Input parameters for Cu₀.₆₈Ga₀.₆₄Ge₀.₃₅S₁.₂Te₀.₈: ML-estimated bandgap = 1.34 eV
Input parameters for Al₂S₀.₃₆Se₂.₆₄: ML-estimated bandgap = 3.13 eV
Input parameters for Cr₃Ir₀.₈₅Nb₀.₁₅O₇: ML-estimated bandgap = 2.59 eV
Input parameters for Sr6Er2Ti4O17: ML-estimated bandgap = 3.41 eV
Input parameters for LaH₆N₂Br₃: ML-estimated bandgap = 4.50 eV
Input parameters for AlTl₂GaTe₄: ML-estimated bandgap = 0.90 eV
Input parameters for Rb2CdPt3Se8: ML-estimated bandgap = 1.26 eV
Input parameters for RuSe₁.₉₄Pt₀.₀₆: ML-estimated bandgap = 1.41 eV
Input parameters for Er0.01Lu1.99S3: ML-estimated bandgap = 2.82 eV
Input parameters for Hg₀.₆₉Cd₀.₃₁Se: ML-estimated bandgap = 0.54 eV
Input parameters for Sr2NiMoS6: ML-estimated bandgap = 0.72 eV
Input parameters for KMgCl3: ML-estimated bandgap = 8.24 eV